Properties predicted by machine learning for real and hypothetical materials (not calculations):

We ran ML-r²SCAN+rVV10 with HSE06 band edges on a phosphorus vacancy (VP) in CdInPSe (space group R3m) (remark: further charges may be stable) and found that its transition level ε(0/-) measured from the VBM is 1.16 eV.
We ran ML-r²SCAN+rVV10 with HSE06 band edges on Mg vacancy in MgTe (space group P63mc) (remark: further charges may be stable) and found that its transition level ε(0/-) measured from the VBM is 1.10 eV.